In place of calculations or measurements, all entries below give a machine-learned model's estimate of what the named method would yield. Some random noise has been added.

The table lists the ML-estimated HSE06 defect-defect binding energy for the Pt interstitial and the Sc_Si substitutional defect in adjacent positions in the SiGe, ordered as zinc blende (the real alloy is random) lattice (remark: all defects neutral) as about 2.08 eV.
For a system consisting of the complex formed when an interstitial Ru atom joins the vacancy-centred Be4V cluster in silicon (remark: all defects neutral), the ML-estimated HSE06 binding energy of the added interstitial is about 2.7 eV.
For a pair of adjacent defects in Si comprising Mg substituting for Si and vanadium occupying one Si site, ML-estimated HSE06 gives the association energy (energy released on pairing, with all species neutral) as about 2.46 eV.
The predicted neutral complex binding energy for Au at a site normally held by Si as a nearest neighbour of Be substituting for Si in SiGe (F-43m), using ML-estimated HSE06, is 0.7 eV.
The ML-estimated HSE06 value of the defect binding energy (pair and separate parts all uncharged, positive means bound) for the nearest-neighbour pair of an extra Hf atom between lattice sites and the Zn interstitial in Ge is about 1.04 eV.
System: the nearest-neighbour configuration of the Mo interstitial and substitutional P in germanium; functional: ML-estimated HSE06; neutral complex binding energy: about 0.4 eV.
Entry for SiGe, ordered as zinc blende (the real alloy is random) with interstitial Nb sitting right next to F at an interstitial site: ML-estimated HSE06 binding energy (drop in energy from two distant neutral defects to one neutral pair) = 1.1 eV.
As for SiGe, ordered as zinc blende (the real alloy is random) containing Au substituting for Ge and a single Fe interstitial as nearest neighbours, the defect binding energy (pair and separate parts all uncharged, positive means bound) with ML-estimated HSE06 comes out at about 1.59 eV.
Property: neutral-state binding energy; system: interstitial Zr in the first coordination shell of a single Al interstitial in Ge; ML-estimated HSE06 value: 1.58 eV.
We report the ML-estimated HSE06 trap binding energy (last interstitial only, all species neutral, positive if trapped) for interstitial Al held at a single B3V defect in germanium as 5.6 eV.
The table lists the ML-estimated HSE06 pair binding strength (energy by which the neutral pair lies below its separate neutral constituents) for a defect pair in Ge with substitutional Ba on the Ge site next to Al on the Ge sublattice as about 0.91 eV.
This section concerns the nearest-neighbour pair of S occupying one Si site and substitutional N on the Ge site in SiGe, whose pair binding energy (energy of the isolated neutral defects minus that of the neutral pair) in ML-estimated HSE06 is 3.0 eV.
ML-estimated HSE06 predicts the pair dissociation energy (energy needed to split the neutral pair into isolated neutral defects) for Cr occupying one Si site and the Cr-on-Si substitution side by side in SiGe, ordered as zinc blende (the real alloy is random) to be 0.6 eV.
Applied to a vacancy decorated with three S and one As on adjacent substitutional sites in Si, ML-estimated HSE06 gives the total binding energy (energy released on assembling the neutral cluster from isolated neutral defects) as 10.0 eV.
Result for SiGe (F-43m) with a single Sb atom replacing Ge sitting right next to Ga substituting for Si, ML-estimated HSE06 level, complex binding energy (sum of the two neutral formation energies minus that of the neutral pair): 1.6 eV.
